Compound; Space group; Method; Bulk resistivity at room temperature [μΩ-cm]
Mo2Au2Rh; R-3; ML-r²SCAN; 42.6